Machine-learning estimates, not calculations

1. anatase titanium(IV) oxide in I41/amd, Ca–Si defect pair (CaTi–SiTi): ML-estimated HSE06 association energy (E_F = E_v + E_g/2, positive = bound) 0.25 eV
2. alpha-aluminum(III) oxide in R-3c, F–Se defect pair (FO–SeO): surrogate HSE06 association energy (F_O[1+] + Se_O[3+] ⇌ (F_O-Se_O)[4+], positive = bound) -0.78 eV
3. cubic Sc2O3 in Ia-3, La on Sc's site next to Mg on Sc's site: surrogate HSE06 association energy (neutral pair from neutral constituents, positive = bound) 0.37 eV
4. HfSiO4 (hafnium(IV) silicate) in I41/amd, diffusion of interstitial Ta, zircon-type, charge state +4: ML-r2SCAN migration barrier 0.94 eV
5. h-boron nitride, Ag–Al defect pair (AgB–AlB): ML-HSE06 association energy (Ag_B[2−] + Al_B[0] ⇌ (Ag_B-Al_B)[2−], positive = bound) 0.36 eV
6. baddeleyite-type hafnium(IV) oxide, I–P defect pair (IO–PO): ML-HSE06 association energy (I_O[1+] + P_O[1+] ⇌ (I_O-P_O)[2+], positive = bound) 1.27 eV
7. Si2N2O (disilicon dinitride oxide) in Cmc21, Ag–C defect pair (AgSi–CN): ML-estimated HSE06 (remark: shallow levels aren't counted) (3−/4−) charge transition level above the VBM 4.81 eV
8. monoclinic zirconium(IV) oxide in P21/c, Ti–Ti defect pair (TiZr–TiZr): ML-HSE06 association energy (Ti_Zr[0] + Ti_Zr[1+] ⇌ (Ti_Zr-Ti_Zr)[1+], positive = bound) 0.17 eV
9. beta-trisilicon tetranitride, Hf–S defect pair (HfSi–SN): ML-predicted HSE06 association energy (Hf_Si[2−] + S_N[1−] ⇌ (Hf_Si-S_N)[3−], positive = bound) 0.38 eV
10. wurtzite AlN in P63mc, As on N's site next to Ca on Al's site: ML-estimated HSE06 association energy (E_F = E_v + E_g/2, positive = bound) -0.27 eV
11. HfZrO4 in Pc, Ge on Zr's site next to interstitial Cu, an ordered alloy: ML-HSE06 association energy (neutral pair from neutral constituents, positive = bound) 1.24 eV
12. wurtzite gallium mononitride, O–Ga defect pair (O_N–Ga_i): ML-estimated HSE06 association energy (neutral pair from neutral constituents, positive = bound) 0.82 eV
13. rhombohedral lanthanum aluminium oxide, Cu–Be defect pair (Cu_La–Be_i): estimated HSE06 association energy (p-type limit, E_F = E_v, positive = bound) 0.79 eV
14. zinc-blende GaP in F-43m, S on P's site next to a vacancy of P: surrogate HSE06 association energy (neutral pair from neutral constituents, positive = bound) 1.83 eV
15. ZnTe (zinc telluride) in F-43m, diffusion of interstitial C, zinc-blende, charge state 0: surrogate HSE06 migration barrier 0.78 eV
16. CuAu-I ordered In0.5Ga0.5As in P-4m2, Si–Ta defect pair (SiIn–TaIn), ordered alloy: surrogate HSE06 association energy (Si_In[1+] + Ta_In[2+] ⇌ (Si_In-Ta_In)[3+], positive = bound) -0.53 eV